formula & space group & theory & bulk modulus K [GPa] \\
\hline
Pr2Ga2I & P63/mmc & ML-r²SCAN+rVV10 & 60 \\
Sr$_{9}$Ti$_{6}$Ga$_{23}$Cu$_{4}$Pt$_{12}$ & Cm & ML-DFT (r2SCAN) & 89 \\
mercury selenogallate (HgGa$_{2}$Se$_{4}$) & I$\bar{4}$ & ML-r²SCAN+rVV10 & 40.3 \\
K$_{3}$Na$_{3}$MgSn$_{2}$Te$_{6}$ & P$\bar{4}$2$_{1}$m & ML-r²SCAN+rVV10 & 20.5 \\
Be2SiSe4 & I-42m & ML-r²SCAN+rVV10 & 55 \\
LiMnH$_{3}$ & Pmmn & ML-DFT-PBEsol & 82 \\
Sr2ZnHfS5 & Pm & ML-DFT (r2SCAN) & 51.0 \\
Ba$_{2}$MnMoPb$_{2}$SeO$_{11}$ & P4/nmm & ML-r²SCAN+rVV10 & 82 \\
Sc$_{5}$Na$_{2}$ & P6$_{3}$mc & ML-DFT (r2SCAN) & 33.2 \\
Ag16Ti7RuO24 & P1 & ML-DFT (r2SCAN) & 106 \\
Ni$_{2}$AgAl$_{3}$ & Amm2 & ML-DFT (r2SCAN) & 143 \\
NaBa$_{2}$In(BF$_{4}$)$_{2}$F$_{6}$ & R3 & ML-DFT (r2SCAN) & 41.3 \\
TlYTe$_{2}$ & R$\bar{3}$m & ML-DFT (r2SCAN) & 33.2 \\
ZnS$_{2}$O$_{6}$F$_{2}$ & C2/c & ML-DFT (r2SCAN) & 22.1 \\
Sc$_{2}$NpS$_{3}$ & I4/mmm & ML-DFT (r2SCAN) & 96 \\
TiRh$_{2}$ & Cmmm & ML-DFT (r2SCAN) & 235 \\